Estimated by a model fitted to DFT

According to estimated r2SCAN, interstitially diffusing Mn in charge state +3 in GaN in P63mc (wurtzite) has a migration barrier of 1.23 eV.